Calculated results with some random noise added

crystal & space group & case & theory & remark & result \\
\hline
monoclinic HfO2 & - & N atom at an interstitial site beside Ti at a Hf site & approximate HSE06 & Ti_Hf–N_i can rearrange into a lower defect & thermodynamic +2/+1 level above the valence band 2.7 eV \\
sapphire (Al2O3) & - & N_O-Si_Al complex & approximate HSE06 & - & transition level above valence band (+2/+1) 0.89 eV \\
Hf0.5Zr0.5O2 in hafnia's polar orthorhombic form, with Hf and Zr in alternate (001) planes & - & first-neighbour pair formed by substitutional Si on the Hf site and the V_Zr defect & approximate HSE06 & Si_Hf–v_Zr(0) can rearrange into a lower defect; the host may rearrange around Si_Hf–v_Zr(0); the host may rearrange around Si_Hf–v_Zr(-1); Si_Hf–v_Zr can rearrange into a lower defect & transition level above valence band (0/-1) 1.29 eV \\
diamond cubic Si & - & Se on Si's site next to interstitial Cl & approximate HSE06 & - & binding energy (positive if they attract) (Se_Si(0) + Cl_i(0) → Se_Si–Cl_i(0)) 1.45 eV \\
SiC & F-43m & Br_i(-1), 3C & approximate r2SCAN & The final single points moved r2SCAN's barrier by -0.14 eV, so it depends on the k-points, or on which electronic state a run finds & migration energy (in all three dimensions) 1.13 eV \\